Machine-learning estimates, not calculations

Task: estimate the ML-r²SCAN+rVV10 result for a TmIn₃(100)/ZnSnSb₂(100) junction (remark: this method failed a lab check: work of separation).
Answer: work of separation 1.29 J m⁻²